ML-r²SCAN+rVV10 gives BaTlGe₆AsS₁₄ [P2₁/m, No. 11] a K0 of 22.4 GPa.
ML-DFT (r2SCAN) gives Nb₃Mn₈Sn [P3m1, No. 156] a K0 of 91 GPa.